AsCrHg4O9W (P21) / ML-HSE / ΔEf -1.17 eV per atom
Br3CaLi(11-23) (R3c) / ML-r2SCAN+rVV10 / surface energy per unit area 0.38 J m⁻²
InTaO4 (P2/c), Fe on Ta's site / ML-r2SCAN with HSE06 band edges (remark: further charges may be stable) / (0/1-) CTL above the VBM 2.00 eV
NaZnBi6 (P21/m) / ML-r2SCAN+rVV10 / estimated energy band gap 0.00 eV